Surrogate-model predictions

According to ML-r2SCAN+rVV10, NaCl-type PaN(100)/NaCl-type TbN(100) (remark: this method failed a lab check: work of separation) has a work of separation W_sep of 3.47 J/m2.
At the ML-r2SCAN+rVV10 level, orthorhombic Cu3Sn(100)/hexagonal LiO(0001) (remark: this method failed a lab check: work of separation) shows a work of separation W_sep of 0.99 J/m2.